# ML estimates for real and hypothetical materials

rhombohedral Ca3Bi2Te6 (space group No. 166) | ML-r2SCAN+rVV10 shifted to the HSE06 gap | α at 589 nm (direct transitions only) 16.8 per μm